Estimated by a model fitted to DFT

Q: What does ML-r2SCAN+rVV10 give for Fm-3m ZrN(100) on Pnma Ca2Sn(100) (remark: this method failed a lab check: work of separation)?
A: The work of separation is 1.1 J/m².

Task: estimate the ML-r2SCAN+rVV10 result for indium phosphide (100) [F4̄3m] grown on rhodium(III) sulfide (100) [Pbcn].
Answer: work of separation 1.5 J/m²

Q: What does ML-r2SCAN+rVV10 give for Nb(110) on B-ended TiB2(0001) (aluminium diboride structure) (remark: this method has passed no lab check, and failed one on pairs that react)?
A: The work of separation is 7 J/m².

Q: What does ML-r2SCAN+rVV10 give for MgAu(110) [Pm3̄m] grown on platinum manganese (101) [P4/mmm]?
A: The work of separation is 2.5 J/m².

Task: estimate the ML-r2SCAN+rVV10 result for arsenic(0001) [R3̄m] grown on Zr₂Se(110) [Pnnm].
Answer: work of separation 2.6 J/m²

Task: estimate the ML-r2SCAN+rVV10 result for tantalum hemicarbide (011̄1) [P3̄m1] grown on CuBSe₂(110) [I4̄2d] (remark: this method failed a lab check: work of separation).
Answer: work of separation 2 J/m²

Task: estimate the ML-r2SCAN+rVV10 result for Pt₆Si₅(001) [P2₁/m] grown on zinc telluride (110) [F4̄3m] (remark: this method failed a lab check: work of separation).
Answer: work of separation 1.2 J/m²

Task: estimate the ML-r2SCAN+rVV10 result for P-3m1 Ti2O(01-11) on Fm-3m Co2MnGe(100).
Answer: work of separation 4 J/m²

Q: What does ML-r2SCAN+rVV10 give for Pt₃Ge(101) [I4/mcm] grown on tin niobate (100) [C2/c] (remark: this method failed a lab check: work of separation)?
A: The work of separation is 1.2 J/m².

Task: estimate the ML-r2SCAN+rVV10 result for Pmmn RuB2(110) on Cmcm ScGe(111).
Answer: work of separation 2.6 J/m²

Q: What does ML-r2SCAN+rVV10 give for actinium(111) [Fm3̄m] grown on zirconium silicate (100) [I4₁/amd] (remark: this method failed a lab check: work of separation)?
A: The work of separation is 1.4 J/m².

Q: What does ML-r2SCAN+rVV10 give for TaRu(110) [P4/mmm] grown on SrZnF₄(101) [I4₁/a] (remark: this method failed a lab check: work of separation)?
A: The work of separation is 2.2 J/m².

Task: estimate the ML-r2SCAN+rVV10 result for copper gallium sulfide (110) [I4̄2d] grown on CsAuCl₃(112) [I4/mmm].
Answer: work of separation 0.4 J/m²

Task: estimate the ML-r2SCAN+rVV10 result for copper(111) [Fm3̄m] grown on aluminum carbide (0001) [R3̄m] (remark: this method failed a lab check: work of separation).
Answer: work of separation 1.6 J/m²

Task: estimate the ML-r2SCAN+rVV10 result for cobalt(111) [Fm3̄m] grown on germanium telluride (110) [Fm3̄m] (remark: this method failed a lab check: work of separation).
Answer: work of separation 1.9 J/m²

Task: estimate the ML-r2SCAN+rVV10 result for Nb₃Te(100) [Pm3̄n] grown on platinum(100) [Fm3̄m].
Answer: work of separation 5.4 J/m²

Q: What does ML-r2SCAN+rVV10 give for red lead (100) [Pbam] grown on Ca₃AsN(100) [Pnma]?
A: The work of separation is 1.5 J/m².

Task: estimate the ML-r2SCAN+rVV10 result for molybdenum digermanide (101) [Pnma] grown on titanium nickel tin (110) [F4̄3m] (remark: this method failed a lab check: work of separation).
Answer: work of separation 2.8 J/m²

Task: estimate the ML-r2SCAN+rVV10 result for I4/m Ti4O5(101) on Fm-3m CaO(100) (remark: this method failed a lab check: work of separation).
Answer: work of separation 1.2 J/m²

Task: estimate the ML-r2SCAN+rVV10 result for AgMg(110)/Ti-terminated Ti₂GaC(0001) (remark: this method has passed no lab check, and failed one on pairs that react).
Answer: work of separation 3.1 J/m²

Task: estimate the ML-r2SCAN+rVV10 result for SrCu₂O₂(100) [I4₁/amd] grown on molybdenum disulfide (0001) [R3m].
Answer: work of separation 0.7 J/m²

Task: estimate the ML-r2SCAN+rVV10 result for lithium(111) [Im3̄m] grown on scandium antimonide (100) [Fm3̄m].
Answer: work of separation 1.3 J/m²

Task: estimate the ML-r2SCAN+rVV10 result for Zr₂InN(0001) [P6₃/mmc] grown on lithium bromide (110) [Fm3̄m] (remark: this method failed a lab check: work of separation).
Answer: work of separation 0.8 J/m²

Q: What does ML-r2SCAN+rVV10 give for iron(110)/yttrium tantalate (010) (remark: this method failed a lab check: a work of adhesion's change between two substrates)?
A: The work of separation is 1.1 J/m².